Estimates for ideal, clean interfaces

{"compound": "CaO(100)/KAlF₄(001) interface", "method": "ML-r²SCAN+rVV10", "work of separation [J/m²]": 0.47}